Machine-learning estimates, not calculations

beta-Si3N4 (P63/m), Se on N's site next to interstitial H
functional: ML-hybrid DFT (HSE06)
binding energy for (Se_{N}–H_{i})[2-] from Se_{N}[1-] + H_{i}[1-] (positive means attraction): -0.17 eV

zinc-blende GaAs, substitutional Fe on the Ga site paired with substitutional N on the As site
functional: surrogate hybrid DFT (HSE06)
binding energy for Fermi level at the valence band maximum (positive means attraction): 0.24 eV

monoclinic HfO2 (P21/c), P on O's site next to interstitial N
functional: ML-estimated hybrid DFT (HSE06)
binding energy for (P_{O}–N_{i})[0] from P_{O}[1-] + N_{i}[1+] (positive means attraction): 2.05 eV

hexagonal La2O3 (P-3m1), P on La's site next to interstitial H
functional: ML-predicted hybrid DFT (HSE06)
binding energy for (P_{La}–H_{i})[4-] from P_{La}[3-] + H_{i}[1-] (positive means attraction): 0.36 eV

monoclinic ZrO2 (P21/c), Ba on Zr's site next to Hf on Zr's site
functional: ML-estimated hybrid DFT (HSE06)
binding energy for Fermi level at the host's own trapped hole's level (positive means attraction): -0.06 eV

rhombohedral AlLaO3, substitutional Li on the La site paired with substitutional Mg on the Al site
functional: ML-predicted hybrid DFT (HSE06)
binding energy for Fermi level at the valence band maximum (positive means attraction): 0.77 eV

β-Ga2O3 (C2/m), substitutional N on the O site paired with Be in an interstitial position
functional: ML-predicted hybrid DFT (HSE06)
binding energy for Fermi level at the host's own trapped hole's level (positive means attraction): -3.02 eV

zinc-blende GaP, substitutional Br on the P site paired with a Ga vacancy defect
functional: estimated hybrid DFT (HSE06)
binding energy for neutral defects (positive means attraction): 4.36 eV

wurtzite GaN (P63mc), substitutional Fe on the Ga site paired with substitutional Y on the Ga site
functional: ML-hybrid DFT (HSE06)
binding energy for (Fe_{Ga}–Y_{Ga})[1-] from Fe_{Ga}[1-] + Y_{Ga}[0] (positive means attraction): 0.13 eV

ZnGaInO4 (P2/m), substitutional P on the Zn site paired with substitutional Ta on the Zn site, an ordered alloy
functional: ML-predicted hybrid DFT (HSE06)
binding energy for (P_{Zn}–Ta_{Zn})[6+] from P_{Zn}[3+] + Ta_{Zn}[3+] (positive means attraction): -1.84 eV

diamond (C), substitutional Pd paired with Mn in an interstitial position
functional: ML-predicted hybrid DFT (HSE06)
binding energy for Fermi level at the valence band maximum (positive means attraction): 1.08 eV

diamond-cubic Ge (Fd-3m), S on Ge's site next to Ti on Ge's site
functional: estimated hybrid DFT (HSE06)
binding energy for Fermi level at the conduction band minimum (positive means attraction): 0.8 eV

ZrHfO4 (Pc), substitutional Be on the Zr site paired with substitutional Ca on the Hf site, an ordered alloy
functional: ML-estimated hybrid DFT (HSE06)
binding energy for neutral defects (positive means attraction): 1.76 eV

wurtzite BeO, Be vacancy defect paired with Cr in an interstitial position
functional: estimated hybrid DFT (HSE06)
binding energy for (Vac_{Be}–Cr_{i})[0] from Vac_{Be}[2-] + Cr_{i}[2+] (positive means attraction): 4.54 eV

zinc-blende SiGe (F-43m), substitutional Sn on the Si site paired with a Si vacancy defect, an ordered alloy
functional: surrogate hybrid DFT (HSE06)
binding energy for Fermi level in the middle of the gap (positive means attraction): 0.22 eV

alpha-Al2O3 (R-3c), Ta on Al's site next to interstitial Li
functional: ML-hybrid DFT (HSE06)
binding energy for neutral defects (positive means attraction): 1.9 eV